1. CdTiO₃(101̄) surface in P1̄, #2, from the bulk band edges: ML-hybrid DFT (HSE06) IP 7.72 eV
2. KAgBe₂F₆(010) surface in C2/c, #15, from the bulk band edges: ML-hybrid DFT (HSE06) IP 7.72 eV
3. Al4SnS7 in Pc, (010) surface, from the bulk band edges: ML-hybrid DFT (HSE06) IP 6.94 eV
4. BiAsS₃(001) surface in P2/m, #10, from the bulk band edges: ML-hybrid DFT (HSE06) IP 6.11 eV
5. AgTaO(TeO₃)₂(100) surface in Cmcm, #63, from the bulk band edges: ML-hybrid DFT (HSE06) IP 5.54 eV
6. Na₃FeS₃(001) surface in P2₁/c, #14, from the bulk band edges: ML-DFT (r2SCAN) IP 4.42 eV
7. NaIn₃P₂Te₂(001) surface in P4̄m2, #115, from the bulk band edges: ML-hybrid DFT (HSE06) IP 3.31 eV
8. Lu₂(SO₄)₃(101̄4) surface in R3̄c, #167, from the bulk band edges: ML-hybrid DFT (HSE06) IP 8.87 eV